ML-HSE06 predicts that C1 Ge23 O48 (C2, No. 5) has an electronic part of the relative permittivity (εel) of 2.7.
ML-r²SCAN predicts that a (114) slab of ZnAl₂ intermetallic (I4₁/amd, No. 141) has an electron work function of 4.2 eV.
ML-r²SCAN+rVV10 with HSE06 band edges predicts that the CuPd(110)–alumina(011̄2) (corundum type) interface has an electron injection barrier of 4.5 eV.
ML-r²SCAN+rVV10 gives C13H17ClAs2O3S (P-1) an effective hole mass of 10 mₑ.
ML-r²SCAN predicts that lutetium gallium carbide (Lu₃GaC) (Pm3̄m, No. 221) has a heat of formation of -0.7 eV per atom.
ML-r²SCAN with HSE06 band edges predicts that tungsten replacing tantalum (WTa) in tantalum oxide (Ta₂O₅) (C2/c, No. 15) (remark: further charges may be stable) has an acceptor ionization energy (−/0) of 4.0 eV.
ML-r²SCAN gives B1 Ca4 Mn2 S18 Sc2 Tl3 Zn6 (P2/m, No. 10) a B0 of 53 GPa.
ML-HSE06 with spin-orbit coupling where it matters, averaged at 300 K, over all directions predicts that Al1 B3 N4 (Cmcm, No. 63) (carriers: holes) has a HSE06 mean hole effective mass mh* of 0.9 mₑ.
ML-r²SCAN+rVV10 gives H27 Li2 N8 P3 (P2₁/m, No. 11) an electron effective mass m* of 0.6 mₑ.
ML-r²SCAN gives a (010) slab of Re₇Co₅ intermetallic (Cmmm, No. 65) an electron work function of 4.8 eV.
ML-r²SCAN+rVV10 gives a dilute Bi solute in Sb (R-3m) an impurity solution energy relative to its pure element of 0.2 eV.
ML-r²SCAN gives the a-SiO₂/a-HfO₂ interface with Be–Y oxide interlayer (cation ratio 75:25) (remark: a learned potential made the glass; this method failed a lab check; the HfO2 is largely crystalline) a threshold voltage shift of -0.07 V.
ML-r²SCAN with HSE06 band edges gives the MgLa–indium arsenide (100) interface (remark: this method failed a lab check) an electron injection barrier of -0.7 eV.
ML-r²SCAN gives the (100) surface of Sc2ReOs4IrB2 (P1) an electron work function of 4.5 eV.
ML-r²SCAN+rVV10 predicts that amorphous S-Te-Ge-Si (25 at.% Te, 20 at.% Ge and 5 at.% Si, balance S) (remark: a learned potential made the glass) has a formation energy of -0.2 eV per atom.
ML-HSE06 predicts that H5 N1 O2 P8 S1 V1 (P1̄, No. 2) has a predicted VBM–CBM gap of 2.4 eV.